formula & space group & method & remark & result \\
\hline
stack with a mixed oxide of lithium (50%) and lanthanum (50%) between amorphous SiO2 and amorphous HfO2 & - & ML-DFT-r2SCAN & a learned potential made the glass; this method failed a lab check; the HfO2 is largely crystalline & change in threshold voltage -0.78 V \\
NiTi3O8 & Cmmm, no. 65 & ML-r2SCAN+U & - & effective hole mass 1.7 m₀ \\